All results below come from a machine-learned surrogate that estimates what the named method would give; none is a calculation or measurement. Some random noise has been added.

Checked the ML-predicted r2SCAN relaxed work of separation (impurity left on the energetically preferred surface) for the In(101)/Ta-ended tungsten carbide-type TaN(0001) stack with N at an areal density of 13.5 nm^-2 between the layers (remark: not checked against measurements) and got about 1.67 J/m2.
Checked the ML-predicted r2SCAN impurity-modified work of separation for Sn(100) in contact with Sc-ended ScB2(0001) (aluminium diboride structure) across an interface containing an amount of O equivalent to 0.42 ML (remark: not checked against measurements) and got 0.9 J/m².
Note on In occupying one Si site placed at the CuTe-on-Si(110) interface (remark: an idealized interface): segregation energy (negative when the best interface site is more stable than a site inside the semiconductor) with ML-predicted r2SCAN is -1.9 eV.
Checked the ML-predicted r2SCAN minimum segregation energy (interface minus semiconductor interior, at the most favourable site) for one Li atom in an interstitial position at the NiP3/Si(110) interface (remark: an idealized interface) and got about -0.4 eV.
